ML estimates

Calculations on cubic Cs$_{2}$KMoF$_{6}$ [No. 225] with ML-r²SCAN+U yield a pressure derivative of the band gap of 114 meV/GPa.